Machine-learning estimates, not calculations

ML-HSE06 run on 4H-SiC, Na_C-Sc_C pair (remark: shallow levels aren't counted) finished: depth of the 0/-1 level below the CBM = 1.32 eV